crystal & space group & system & functional & remark & result \\
\hline
(101)-oriented CsSc3O5 surface & Pnma, No. 62 & - & ML-RPBE & - & DFT-RPBE adsorption energy E_ads of H 0.63 eV \\
44.8Ta2O5-50.7GeO2-4.5Sc2O3 glass (mol%) & - & - & ML-r²SCAN & a learned potential made the glass & predicted band gap including tail states 3.78 eV \\
largely disordered TiTl on a-HfO2, with 7 interfacial O atoms per nm² & - & - & ML-r²SCAN & a learned potential made the glass; this method failed a lab check & effective work function 3.97 eV \\
Ti2Cd3Al & Cmcm, No. 63 & - & ML-r²SCAN & - & E_f -0.12 eV per atom \\
C5A3 (Ca5Al6O14) & - & point defect N_O & an ML model of the study of a defect (r²SCAN, against HSE06's band edges) & further charges may be stable & E_f(defect) at EF = (EV + EC)/2 for the most favorable chemical potentials 1.97 eV \\
AgMg2InSe4 & I-42m, No. 121 & point defect Fe_Mg & ML-DD-RSH-CAM & further charges may be stable & transition level ε(0/+1) measured from the VBM 0.96 eV \\
P-3m1 La2O2S(01-11) on R-3m Ba3V2O8(0001) & - & - & ML-r²SCAN+rVV10 with HSE06 band edges & - & valence band offset of La2O2S with respect to Ba3V2O8 1.77 eV \\
K0.5Ag0.5NbO3/PbZr0.5Ti0.5O3 heterojunction, coherently strained to (001)-oriented BaZr0.75Hf0.25O3 & - & - & an ML model of a dielectric-dependent hybrid with spin–orbit coupling & this method failed a lab check & conduction band offset of PbZr0.5Ti0.5O3 with respect to K0.5Ag0.5NbO3 0.92 eV \\
CuZn(110)/MgTiO3(0001) interface & - & - & ML-r²SCAN+rVV10 & this method failed a lab check & work of separation 0.80 J m⁻² \\
Co2FeTaO6 & R3, No. 146 & at 300 K & ML-r²SCAN+U & - & lattice thermal conductivity without isotope scattering 6.2 W/m-K \\
amorphous Fe27Co35Y29B9 & - & - & ML-r²SCAN & a learned potential made the glass & density 6.28 g/cm³ \\
Cu4HgZnSi2S8 & P-42m, No. 111 & - & ML-r²SCAN+rVV10 & without LO-TO splitting & maximum zone-center phonon frequency (no LO-TO splitting) 522 cm-1 \\
CaZnSb4 & P21/m & - & ML-r²SCAN & - & intraband plasma frequency 1.82 eV \\
bilayer ZrTeI & - & - & ML-r²SCAN+rVV10 & this method failed a lab check & work of separation 0.275 J m⁻² \\
(10-14)-oriented BaNiCuZn surface & R3m, No. 160 & - & ML-r²SCAN & - & surface energy 0.83 J m⁻² \\
CrAs2 & C2/m, No. 12 & - & ML-r²SCAN & - & electrical resistivity at 300 K 66 μΩ-cm \\
amorphous SiO2/HfO2 with a mixed-oxide dipole layer (75% Sr, 25% Nd) & - & - & ML-r²SCAN & a learned potential made the glass; this method failed a lab check; the HfO2 is largely crystalline & gate threshold voltage shift -1.045 V \\
BeZnSnBiPTe & P3m1, No. 156 & - & ML-r²SCAN+rVV10 & - & B0 56 GPa \\
LaZrMn18Cu20 & I4/m & - & ML-r²SCAN & - & B0 106 GPa \\
(211)-oriented La3Tl2 surface & P42/mnm, No. 136 & - & ML-RPBE & - & CO adsorption energy (RPBE) -2.08 eV \\
In0.9375Ga0.0625As/In0.5Ga0.5As heterojunction, coherently strained to (001)-oriented GaAs0.5Sb0.5 & - & - & ML-HSE06 with spin–orbit coupling & this method failed a lab check & conduction band offset of In0.5Ga0.5As with respect to In0.9375Ga0.0625As 0.19 eV \\
Zr2TiW4Se14 & I4/mmm & - & ML-GW (G₀W₀@HSE06) & - & predicted energy gap 0.81 eV \\
AgMg(110)/Na2O(111) interface & - & - & ML-r²SCAN+rVV10 & this method failed a lab check & work of separation 0.41 J m⁻² \\
Rb5NpO6 & C2/m, No. 12 & - & ML-r²SCAN and HSE06 & - & static dielectric constant ε0 10.1 \\
Al0.54Sr0.46O0.558N0.475 glass & - & - & ML-r²SCAN & a learned potential made the glass & total dielectric constant (electronic + ionic) 12.6 \\
BaMgCoF6 & P-1, No. 2 & - & ML-PBEsol+U & - & clamped-ion dielectric permittivity ε(∞) 2.36 \\
(10-11)-oriented Hf2Nb6N surface & P-3m1, No. 164 & - & ML-r²SCAN & - & work function 3.69 eV \\
LiCrO2 & R-3m & (01-12) surface, from the bulk band edges & ML-HSE06 & - & ionization potential 5.96 eV \\
La3AlO6 & Cmc21, No. 36 & point defect V_O & ML-DD-RSH-CAM & further charges may be stable & transition level ε(0/+1) measured from the VBM 5.71 eV \\
Hf dissolved in Al at 700 K & - & - & ML-r²SCAN & - & grain-boundary segregation free energy ΔG_seg -0.33 eV \\
Si0.74Zr0.26O1.607N0.262 glass & - & - & ML-r²SCAN+rVV10 & a learned potential made the glass & tensile modulus 90 GPa \\
BaCaSi & F-43m, No. 216 & - & ML-r²SCAN+rVV10 & - & E_f -0.46 eV per atom \\